Estimates from a network trained on simulations for known or invented materials (not first-principles results)

amorphous N61Zr39 oxide was studied in ML-r2SCAN+rVV10 (remark: a learned potential made the glass), where its gravimetric density equals 4.2 g/cm3. Within ML-HSE06, Sr6MgW4O18 (P1) is found to have an estimated VBM–CBM gap of 1.5 eV. A Sn substitutional on In in Ag2InGaTe4 (I-4) was studied in ML-DD-RSH-CAM (remark: further charges may be stable), where its (+1/0) defect level above the top of the valence band equals 1.1 eV. An isolated Mn solute atom in fcc Au was studied in ML-r2SCAN, where its heat of solution with respect to the pure elemental solute equals -0.9 eV. Tl7GeSb7S15 (R3c) was studied in ML-r2SCAN+rVV10, where its me* equals 0.6 m0. Within ML-r2SCAN+U, Sr3YV2GaO11 (P21) (at 300 K) is found to have an isotope-pure lattice thermal conductivity (LTC) of 1.6 W/m·K. Within ML-HSE06+SOC, the In0.6875Ga0.3125As/In0.4375Al0.3125Ga0.25As interface, (110) orientation, at the in-plane lattice constant of In0.4375Al0.5625As (remark: this method failed a lab check) is found to have a conduction band offset ΔEc (positive if lower in the first layer) of 0.4 eV. ordered Cs2Te0.8Se0.2 (I4/m) was studied in ML-r2SCAN+rVV10, where its lattice contribution to the thermal conductivity at 300 K (directional average, single isotope per element, r2SCAN + BTE) equals 0.6 W/m·K. Within an ML model of a dielectric-dependent hybrid+SOC, the β-Al0.5In0.5GaO3/β-Al1.25In0.5Ga0.25O3 interface, (010) orientation, at the in-plane lattice constant of β-Al0.5Ga1.5O3 (remark: this method failed a lab check) is found to have a conduction band offset ΔEc (positive if lower in the first layer) of 0.5 eV. a-CoFeB (atomic ratio Co:Fe:B = 48:26:26) was studied in ML-r2SCAN (remark: a learned potential made the glass), where its gravimetric density equals 7.9 g/cm3. Ag(111) on a LiNbO3(11−20) substrate was studied in ML-r2SCAN+rVV10 (remark: this method failed a lab check), where its work of separation (WoS) equals 0.6 J/m^2. the LuSi/ZnTe(001) metal-semiconductor junction was studied in ML-r2SCAN with HSE06 band edges (remark: this method failed a lab check), where its φBn equals 1.0 eV. Within ML-r2SCAN+rVV10, Cu(001) on a Ca-ended CaTiO3(010) substrate (remark: this method failed a lab check) is found to have a work of separation (WoS) of 1.0 J/m^2. Within ML-r2SCAN+U, the (0001) surface of BaPo(BO3)2 (R-3) is found to have an E_surf of 0.6 J/m^2. Ba(110) on a Re-ended ReB2(0001) substrate was studied in ML-r2SCAN+rVV10 (remark: this method failed a lab check), where its work of separation (WoS) equals 1.9 J/m^2. TiAl(101) on an Al-ended AlB2(0001) substrate was studied in ML-r2SCAN+rVV10 (remark: this method failed a lab check), where its work of separation (WoS) equals 3.4 J/m^2. Cu5MoO4 (P-1) was studied in ML-r2SCAN, where its estimated VBM–CBM gap equals 0.0 eV. the LaLuO3/LaScO3 interface, (001) orientation, at the in-plane lattice constant of BaHf0.25Ti0.75O3 was studied in an ML model of a dielectric-dependent hybrid+SOC (remark: this method failed a lab check), where its conduction band offset ΔEc (positive if lower in the first layer) equals -0.8 eV. amorphous Zn44Sb44Hf12 oxide was studied in ML-r2SCAN+rVV10 (remark: a learned potential made the glass), where its E equals 101 GPa. amorphous SiO2/HfO2 with a mixed-oxide dipole layer (75% Pr, 25% In) was studied in ML-r2SCAN (remark: a learned potential made the glass; this method failed a lab check; the HfO2 is largely crystalline), where its ΔVt equals -0.52 V. Nb2VN4 (I-4m2) was studied in ML-r2SCAN, where its estimated VBM–CBM gap equals 0.0 eV. Within an ML model of the study of adsorption in HSE06 (starting from r2SCAN's structures), the (010) surface of Cd15PdTe15 (Pc) is found to have a HSE06-calculated oxygen adsorption energy ΔE_O of 2.3 eV. Within ML-r2SCAN, CuMo on top of amorphous ZrO2 (remark: a learned potential made the glass; this method failed a lab check) is found to have an effective gate work function φm,eff of 4.0 eV. K3Ce3ZrS8 (Cmc21) (temperature: 300) was studied in ML-r2SCAN+rVV10, where its lattice contribution to the thermal conductivity at 300 K (directional average, single isotope per element, r2SCAN + BTE) equals 1.5 W/m·K. The (001) facet of Sc2Ti2Nb2CN (Amm2) was studied in ML-r2SCAN, where its work function equals 2.9 eV. melt-quenched amorphous BCN (atomic ratio B:C:N = 56:15:29, mass density 3.109 g cm⁻³) was studied in ML-r2SCAN+rVV10 (remark: a learned potential made the glass), where its E_form equals -0.3 eV/atom. BaCa2Au3 (Cmmm) was studied in ML-r2SCAN, where its estimated VBM–CBM gap equals 0.0 eV. Within ML-PBEsol, Cd4Ni5As4 (R3m) is found to have an enthalpy of formation of -0.2 eV/atom. Within ML-r2SCAN+rVV10 with HSE06 band edges, O on As's site in Sr2MgAs2 (Cmc21) (remark: further charges may be stable) is found to have a (+1/0) defect level above the top of the valence band of 1.4 eV. Within ML-r2SCAN+rVV10 with HSE06 band edges, Im-3m K(100) on P63/mmc BN(0001) (remark: this method failed a lab check) is found to have a φBn of 0.5 eV. The (100) facet of Mg4NiRh5 (P4/mmm) was studied in ML-r2SCAN, where its E_surf equals 1.9 J/m^2. V(110)/ML SnS was studied in ML-r2SCAN+rVV10, where its unrelaxed work of adhesion equals 4.7 J/m^2.